Rough figures, taken from calculations and perturbed at random

At the approximate HSE06 hybrid DFT level, the Li-In pair (Liᵢ–In_Hf) in monoclinic HfO₂ (remark: some electrons of In_Hf–Li_i(-2) may be the host's own) shows a (0/-2) charge transition level above the VBM of 5.08 eV.
According to approximate HSE06 hybrid DFT, the Li-vacancy pair (Liᵢ–Va_Ge) in Ge-I (remark: the atom fills the vacancy) has a pairing energy for n-type limit, EF = Ec (positive if bound) of 1.49 eV.
According to approximate HSE06 hybrid DFT, the Sr-F pair (Sr_La–F_O) in rhombohedral perovskite LaAlO₃ has a pairing energy for neutral defects (positive if bound) of 5.16 eV.
At the approximate HSE06 hybrid DFT level, the vacancy-Ge pair (Va_Si–Ge_Si) in diamond cubic Si (Fd-3m, No. 227) shows a (0/-1) charge transition level above the VBM of 0.62 eV.
At the approximate HSE06 hybrid DFT level, Ta on Hf's site next to interstitial O in HfZrO4 (Pc) (an ordered alloy) (remark: the host may rearrange around Ta_Hf–O_i(-3); the host may rearrange around Ta_Hf–O_i(-4); some electrons of Ta_Hf–O_i(-4) may be the host's own) shows a (-3/-4) charge transition level above the VBM of 5.55 eV.
According to approximate r2SCAN meta-GGA, Co migration by the interstitial mechanism in Ga2O3 (C2/m) (β-phase, charge +1, unpaired electrons: 2) has a ΔEm ([0 1 0] direction) of 0.47 eV.
At the approximate HSE06 hybrid DFT level, the Zr-Sr pair (Zr_La–Sr_La) in hexagonal La₂O₃ shows a pairing energy for n-type limit, EF = Ec (positive if bound) of 0.52 eV.
At the approximate HSE06 hybrid DFT level, the Ti-Si pair (Ti_Al–Si_Al) in alpha-Al₂O₃ shows a (-2/-3) charge transition level above the VBM of 7.69 eV.
According to approximate HSE06 hybrid DFT, the vacancy-vacancy pair (Va_P–Va_Ga) in zinc-blende GaP (remark: v_Ga can rearrange into a lower defect; v_P can rearrange into a lower defect) has a pairing energy for Va_Ga′′ + Va_P′ -> (Va_Ga–Va_P)′′′ (positive if bound) of 2.05 eV.
According to approximate HSE06 hybrid DFT, the C-C pair (C_O–C_O) in monoclinic ZrO₂ (P2₁/c, No. 14) (remark: a level of C_O–C_O may be missing) has a (+2/+1) charge transition level above the VBM of 3.47 eV.
According to approximate HSE06 hybrid DFT, Cr hopping between interstitial positions in zinc-blende ZnSe (q=+1, unpaired electrons: 5) has a three-dimensional migration energy of 0.21 eV.
At the approximate HSE06 hybrid DFT level, the Zn-As pair (Zn_Ga–As_Ga) in zinc-blende GaAs shows a pairing energy for p-type limit, EF = Ev (positive if bound) of 0.52 eV.
At the approximate HSE06 hybrid DFT level, the H-H pair (Hᵢ–Hᵢ) in ZrSiO₄ (I4₁/amd, No. 141) shows a (0/-2) charge transition level above the VBM of 5.33 eV.
According to approximate HSE06 hybrid DFT, the Y-Al pair (Y_Hf–Al_Si) in zircon-type HfSiO₄ has a pairing energy for Al_Si× + Y_Hf′ -> (Al_Si–Y_Hf)′ (positive if bound) of -0.33 eV.
At the approximate HSE06 hybrid DFT level, the Mg-Ca pair (Mg_Ga–Ca_Ga) in wurtzite GaN (P6₃mc, No. 186) shows a pairing energy for Ca_Ga× + Mg_Ga′ -> (Ca_Ga–Mg_Ga)′ (positive if bound) of 0.26 eV.
At the approximate HSE06 hybrid DFT level, the vacancy-O pair (Va_Si–O_C) in 4H-SiC shows a (+1/0) charge transition level above the VBM of 1.34 eV.
According to approximate HSE06 hybrid DFT, the W-N pair (W_In–N_O) in InGaZnO₄ (P2/m, No. 10) (ordered alloy structure) (remark: N_O–W_In(+5) is lower with its parts further apart; the host may rearrange around N_O–W_In(+5); N_O–W_In(+5) may not be converged) has a (+5/+2) charge transition level above the VBM of 0.61 eV.
According to approximate HSE06 hybrid DFT, the Si-N pair (Si_C–N_C) in C (Fd-3m, No. 227) has a pairing energy for N_C× + Si_C× -> (N_C–Si_C)× (positive if bound) of 1.19 eV.
According to approximate HSE06 hybrid DFT, the N-Hf pair (N_O–Hf_Ge) in hexagonal GeO₂ has a (+1/0) charge transition level above the VBM of 2.01 eV.
According to approximate HSE06 hybrid DFT, the vacancy-C pair (Va_O–C_O) in quartz (SiO₂) (P3₂21, No. 154) (remark: C_O–v_O(0) has rearranged away from the named sites) has a pairing energy for EF = Ev + Eg/2 (positive if bound) of 0.92 eV.
According to approximate HSE06 hybrid DFT, the Zn-Al pair (Zn_Sn–Al_Sn) in rutile SnO₂ (remark: the host may rearrange around Al_Sn–Zn_Sn(-1)) has a (-1/-2) charge transition level above the VBM of 1.43 eV.
At the approximate r2SCAN meta-GGA level, B migration by the interstitial mechanism in TaN (P-6m2) (WC-type) shows a migration energy barrier Em parallel to the (0 0 1) plane of 1.16 eV.
According to approximate r2SCAN meta-GGA, F migration by the vacancy mechanism in Si2N2O (Cmc21) (orthorhombic, on N's site, paired with a vacancy of N, charge +3) (remark: r2SCAN's barrier changed by -0.31 eV from the smaller supercell to the larger, so it may not be converged in the cell's size; The guest and the vacancy have formal charges of one sign, so they may repel, and be kept together only by the definition; At the highest saddle the closed shell isn't the lowest electronic state) has a ΔEm ([0 1 0] direction) of 4.19 eV.
According to approximate r2SCAN meta-GGA, vacancy-mediated Nb diffusion on the Co sublattice in hcp Co has a three-dimensional migration energy of 1.26 eV.